Learned estimates of DFT results for materials that may not exist (not first-principles results)

Q: What does ML-r2SCAN with HSE06 band edges give for the interface between Fe2As and AlGaN2(000-1) (remark: this method failed a lab check)?
A: The n-type Schottky barrier height is 2.21 eV.

Q: What does ML-r2SCAN with HSE06 band edges give for the interface between HfMo2 and Ge(111) (remark: this method failed a lab check)?
A: The n-type Schottky barrier height is 0.47 eV.

Task: estimate the ML-r2SCAN with HSE06 band edges result for the interface between WC and AlGaN2(000-1) (remark: this method failed a lab check).
Answer: n-type Schottky barrier height 1.46 eV

Task: estimate the ML-r2SCAN with HSE06 band edges result for the interface between LaCu2 and AlGaN2(0001) (remark: this method failed a lab check).
Answer: n-type Schottky barrier height 1.07 eV

Task: estimate the ML-r2SCAN with HSE06 band edges result for TiZn2 on GaN(000-1) (remark: this method failed a lab check).
Answer: n-type Schottky barrier height 0.87 eV

Task: estimate the ML-r2SCAN with HSE06 band edges result for the interface between VP4 and ZnTe(001) (remark: this method failed a lab check).
Answer: n-type Schottky barrier height 1.47 eV

Q: What does ML-r2SCAN with HSE06 band edges give for the interface between W and β-Ga2O3(001) (remark: this method failed a lab check)?
A: The n-type Schottky barrier height is 0.25 eV.

Q: What does ML-r2SCAN with HSE06 band edges give for the interface between Au3In and 6H-SiC(0001) (remark: this method failed a lab check)?
A: The n-type Schottky barrier height is 1.29 eV.

Task: estimate the ML-r2SCAN with HSE06 band edges result for Ti on 4H-SiC(000-1) (remark: this method failed a lab check).
Answer: n-type Schottky barrier height 0.65 eV

Q: What does ML-r2SCAN with HSE06 band edges give for the interface between NiGe and 4H-SiC(0001) (remark: this method failed a lab check)?
A: The n-type Schottky barrier height is 1.45 eV.

Q: What does ML-r2SCAN with HSE06 band edges give for the interface between CrPt3 and c-BN(001) (remark: this method failed a lab check)?
A: The n-type Schottky barrier height is 3.55 eV.

Task: estimate the ML-r2SCAN with HSE06 band edges result for the interface between W2B and Ga2AsP(001) (remark: this method failed a lab check).
Answer: n-type Schottky barrier height 0.99 eV

Q: What does ML-r2SCAN with HSE06 band edges give for the interface between Nb3Sn and Ge(100) (remark: this method failed a lab check)?
A: The n-type Schottky barrier height is 0.52 eV.

Q: What does ML-r2SCAN with HSE06 band edges give for K on F-terminated diamond(001) (remark: this method failed a lab check)?
A: The n-type Schottky barrier height is 0.43 eV.

Task: estimate the ML-r2SCAN with HSE06 band edges result for the interface between Sc3Si5 and 3C-SiC(100) (remark: this method failed a lab check).
Answer: n-type Schottky barrier height 0.08 eV

Task: estimate the ML-r2SCAN with HSE06 band edges result for the interface between Nb5Sb4 and Ge(100) (remark: this method failed a lab check).
Answer: n-type Schottky barrier height 0.57 eV